Estimates, from a fitted model

Columns: ML-estimated static dielectric constant ε_s; ML-estimated elastic modulus E [GPa]; ML-estimated band gap [eV]
As6WO12: 18.8 48.5 3.20
CuZnO2 (space group Fm-3m): 15.2 142 1.82
Hf0.78Y0.22O1.943: 19.3 240 5.51
YbYO3: 18.8 193 4.48
CrCdO3: 24.3 185 1.25
La0.1Sm0.9VO4: 11.9 121 3.56
CaHoGaO4: 12.8 138 5.14
Sr3MgNb2Se9: 25.0 59 1.24